Values estimated by a neural network for possibly hypothetical materials (not calculations).

monoclinic IrRhSbTeSeS in Pc, monoclinic was studied in ML-r²SCAN, where its modulus of elasticity in shear equals 73 GPa.
Within ML-r²SCAN+rVV10, trigonal Tm2InCu2Ni2Ge2Te5 in P3m1, trigonal is found to have a modulus of elasticity in shear of 27.0 GPa.
Within ML-r²SCAN, cubic SrYRh4 in F-43m, cubic is found to have a modulus of elasticity in shear of 53 GPa.
Ba12Ga3AlTe2O24 in Cmmm was studied in ML-r²SCAN+rVV10, where its modulus of elasticity in shear equals 47.9 GPa.